Surrogate-model predictions

P-43m Cu3NbSe4(100) on Pnma LaGaO3(100) / estimated r²SCAN+rVV10 / ideal work of separation 0.74 J/m2
NiSi(111) (Pnma)/Cu$_2$SiS$_3$(010) (Cc) / estimated r²SCAN+rVV10 (remark: this method failed a lab check: work of separation) / ideal work of separation 1.68 J/m2